Machine-learning estimates, not calculations

When Immm V3B4(112) on Fddd RuAl2(001) is calculated with ML-r2SCAN+rVV10 (remark: this method failed a lab check: work of separation), the W_sep is 3.73 J/m^2. We ran ML-r2SCAN+rVV10 on a film of tetragonal K₂HgO₂(001) on paraelectric BaAl₂O₄(0001) and found that its W_sep is 0.9 J/m^2. We ran ML-r2SCAN+rVV10 on Pm-3m HoHg(100) on P-3m1 MgI2(0001) (remark: this method failed a lab check: work of separation) and found that its W_sep is 0.52 J/m^2. When a film of β-Mo₂N(101) on trigonal Er₂O₂Se(0001) is calculated with ML-r2SCAN+rVV10 (remark: this method failed a lab check: work of separation), the W_sep is 2.26 J/m^2. We ran ML-r2SCAN+rVV10 on a film of hexagonal Sc₅Ge₃(101̄0) on α-Ga(100) and found that its W_sep is 2.37 J/m^2. We ran ML-r2SCAN+rVV10 on Ce(001) on MgB-ended MgB2(10−14) (aluminium diboride structure) (remark: this method has passed no lab check, and failed one on pairs that react) and found that its W_sep is 2.95 J/m^2. We ran ML-r2SCAN+rVV10 on a film of orthorhombic FeAl₆(100) on hexagonal MgB₂(101̄1) and found that its W_sep is 2.33 J/m^2. When Fm-3m Ir(111) on P63/mmc Zn(10-10) is calculated with ML-r2SCAN+rVV10, the W_sep is 4.09 J/m^2. When a film of orthorhombic PtGe(101) on rhombohedral Ba₂PCl(0001) is calculated with ML-r2SCAN+rVV10 (remark: this method failed a lab check: work of separation), the W_sep is 0.59 J/m^2. When a film of tetragonal Nb₅Se₄(100) on trigonal Co₂AlSi₂(011̄1) is calculated with ML-r2SCAN+rVV10, the W_sep is 0.81 J/m^2. When I4/mcm W5Si3(110) on P-3m1 Ho2O2Se(0001) is calculated with ML-r2SCAN+rVV10 (remark: this method failed a lab check: work of separation), the W_sep is 1.86 J/m^2. When a film of orthorhombic ZrTe₅(010) on hexagonal LaBr₃(101̄0) is calculated with ML-r2SCAN+rVV10 (remark: this method failed a lab check: work of separation), the W_sep is 0.21 J/m^2.